crystal	space group	case	method	remark	result
orthorhombic Ni3S2Se4	Pnnm, no. 58	-	ML-B3LYP	-	static dielectric constant 14.7
a-W0.35B0.34Ba0.31O1.38N0.32	-	-	ML-r2SCAN+rVV10	a learned potential made the glass	Young's modulus 43.3 GPa
orthorhombic Ag3Ir3Mn2	Pmmm, no. 47	-	ML-r²SCAN	-	plasma frequency 3.95 eV
tetragonal Pd4Si4Y	P42/n, no. 86	neutral Y monovacancy (V_Y), μ_Y at the Y-rich limit	ML-r²SCAN	-	formation energy 3.70 eV
a-Ti0.9B0.1O1.95 on top of GaN	-	-	ML-r2SCAN with hybrid band edges	a learned potential made the glass; this method failed a lab check	electron barrier 0.68 eV
junction between AgSb0.25Nb0.75O3 and Pb0.5Sr0.5TiO3, (001) orientation, at the in-plane lattice constant of PbSn0.5Ti0.5O3	-	-	an ML model of a dielectric-dependent hybrid + SOC	this method failed a lab check	electron barrier from the first layer into the second 0.50 eV
Li3ScCl6	C2	-	ML-r²SCAN	-	electronic permittivity 3.01
orthorhombic AgCaSb	Pnma, no. 62	Se at the Sb position (Se_Sb), growth conditions most conducive to defect formation	ML-r2SCAN with HSE06 band edges	further charges may be stable	formation energy with Fermi level in mid gap 1.72 eV
cubic NPbRb3(211) surface	Pm-3m, no. 221	-	ML-r²SCAN	-	surface energy 0.18 J/m2
tetragonal Be24C9N4	I4/m, no. 87	N on the Be site (N_Be)	ML-r2SCAN+rVV10 with HSE06 band edges	further charges may be stable	transition level above valence band (+1/0) 0.72 eV
trigonal Bi2S5Te	P3m1, no. 156	Te interstitial (Te_i), growth conditions most conducive to defect formation	ML-r2SCAN+rVV10 with HSE06 band edges	further charges may be stable	formation energy with Fermi level in mid gap 0.39 eV
Hf	P63/mmc	dilute Si solute	ML-r²SCAN	-	heat of solution from its element -0.59 eV
SrZr2ON2	Cm	-	ML-r²SCAN	without LO-TO splitting	highest zone-center phonon frequency 596 cm-1
orthorhombic MgO2Sr	Pnma, no. 62	-	ML-r²SCAN	-	mean lattice thermal conductivity with one isotope of each element at 300 K by the Boltzmann equation in r2SCAN 7.1 W/(m K)
AlZr4S8	R-3m	-	ML-r²SCAN	-	estimated band gap 0.00 eV
a-S56Se22As12Te10	-	-	ML-r2SCAN+D3	a learned potential made the glass	formation energy 0.06 eV/atom
V6AuGa	Pm-3	-	ML-r²SCAN	-	formation energy -0.18 eV/atom
graphite/1L phosphorene contact	-	-	ML-r2SCAN+rVV10 with HSE06 band edges	this method failed a lab check	electron barrier 0.74 eV
La3Sc3P2S14	Pmc21	-	ML-r2SCAN+rVV10	-	mean lattice thermal conductivity with one isotope of each element at 300 K by the Boltzmann equation in r2SCAN 1.21 W/(m K)
rhombohedral AlCaP2Ti	R-3m, no. 166	-	ML-r2SCAN+rVV10	without LO-TO splitting	highest zone-center phonon frequency 408 cm-1
trigonal Al4B2O9	P-3c1, no. 165	-	ML-r2SCANh	-	electronic permittivity 3.05
crystalline NiW/a-Al2O3 stack	-	-	ML-r²SCAN	a learned potential made the glass; this method failed a lab check	effective work function 4.38 eV
triclinic Hg6Sb2Se3Te3	P1, no. 1	-	ML-r2SCAN+rVV10	-	bulk modulus 26.8 GPa
monoclinic B4O8Ti(20-1) surface	C2/m, no. 12	-	ML-r²SCAN	-	ionization energy 8.42 eV
LiGd2MnNi2O6	P-1	-	ML-HSE06	-	estimated band gap 2.39 eV
ZrTe2(0001) contact on Ba4Sb2O(001)	-	-	ML-r2SCAN+rVV10 with HSE06 band edges	this method failed a lab check	electron barrier 1.07 eV
tetragonal AsCaMgRu	I4/mmm, no. 139	-	ML-r²SCAN	-	phonon-limited resistivity at 300 K 28.5 μΩ cm
CuAu(101)/BP(110) (zinc blende type)	-	-	ML-r2SCAN+rVV10 with HSE06 band edges	-	electron barrier 1.33 eV
K3InTe3	C2/m	-	ML-r2SCAN+rVV10	-	estimated band gap 2.03 eV
tetragonal CrO6Sc2	I-42m, no. 121	-	ML-r²SCAN	without LO-TO splitting	highest zone-center phonon frequency 950 cm-1
Co2Al9(001) deposited on InBr(010)	-	-	ML-r2SCAN+rVV10	this method failed a lab check	work of separation 0.84 J/m²
triclinic Gd2Mn3O4Pa4Pu2Sn	P1, no. 1	-	ML-r²SCAN	-	plasma frequency 1.31 eV